# Values estimated by a neural network for real and hypothetical materials (not simulated directly)

With ML-r²SCAN shifted to the HSE06 gap, we obtain for TlHF₂ (space group Pnnm) a Δn(λ → ∞) of 0.055.